Estimates from a network trained on simulations for possibly hypothetical materials:

When a TiS$_2$ contact to 1L-PtS$_2$ is calculated with ML-r²SCAN+rVV10, the work of separation without relaxation is 0.3 J/m².

We ran ML-r²SCAN with HSE06 band edges on a Mo$_3$Ga contact to Si(110), with Pt segregated at the interface (remark: this method failed a lab check) and found that its n-type SBH is 0.6 eV.

We ran ML-hybrid DFT (HSE06) on In9As5Pd2Se12 [P-3m1] and found that its predicted E$_g$ is 0.2 eV.

When amorphous SiO2/HfO2 with an oxide layer of 50% Li and 50% Zr is calculated with ML-DFT (r2SCAN) (remark: a learned potential made the glass; this method failed a lab check; the HfO2 is largely crystalline), the threshold voltage shift is -0.56 V.